Rough figures, taken from calculations and perturbed at random

Compound	Symmetry	System	Theory	Remark	Result
alpha-quartz silica	#154	substitutional aluminum on the silicon site	approximate HSE	-	E(0/1-) - E<sub>VBM</sub> 1.56 eV
HZO (HfZrO<sub>4</sub>)	#7	substitutional strontium on the hafnium site, long-range-ordered alloy	approximate HSE	-	E<sub>CBM</sub> - E(0/2-) 4.58 eV
β-Ga2O3	C2/m	Fe on Ga's site next to Mg on Ga's site	approximate HSE	-	pairing energy (positive if bound) for neutral pair from neutral constituents 1.4 eV
gallium arsenide (GaAs)	-	oxygen–tellurium complex (O<sub>As</sub>–Te<sub>As</sub>)	approximate HSE	the host may rearrange around O_As–Te_As(0); the host may rearrange around O_As(-1)	pairing energy (positive if bound) for O<sub>As</sub>[1-] + Te<sub>As</sub>[1+] → (O<sub>As</sub>-Te<sub>As</sub>)[0] 0.98 eV
α-alumina	-	carbon–nitrogen complex (C<sub>O</sub>–N<sub>O</sub>)	approximate HSE	C_O–N_O(+5) may not be converged; the host may rearrange around C_O–N_O(+3)	E(5+/3+) - E<sub>VBM</sub> 1.71 eV
monoclinic hafnium oxide	-	strontium–fluorine complex (Sr<sub>Hf</sub>–F<sub>i</sub>)	approximate HSE	Sr_Hf–F_i(0) can rearrange into a lower defect; the host may rearrange around Sr_Hf–F_i(0); Sr_Hf–F_i can rearrange into a lower defect; the host may rearrange around Sr_Hf(0); the host may rearrange around F_i(0); F_i can rearrange into a lower defect	pairing energy (positive if bound) for neutral pair from neutral constituents 1.81 eV
gallium nitride (GaN)	-	beryllium–vacancy complex (Be<sub>Ga</sub>–V<sub>Ga</sub>)	approximate HSE	Be_Ga–v_Ga(+1) can rearrange into a lower defect; the host may rearrange around Be_Ga–v_Ga(+1); Be_Ga–v_Ga can rearrange into a lower defect	pairing energy (positive if bound) for Be<sub>Ga</sub>[0] + V<sub>Ga</sub>[1+] → (Be<sub>Ga</sub>-V<sub>Ga</sub>)[1+] 1.13 eV
3C-silicon carbide	-	boron–vacancy complex (B<sub>C</sub>–V<sub>Si</sub>)	approximate HSE	B_C–v_Si(0) can rearrange into a lower defect; B_C–v_Si(-1) can rearrange into a lower defect	E<sub>CBM</sub> - E(0/1-) 1.6 eV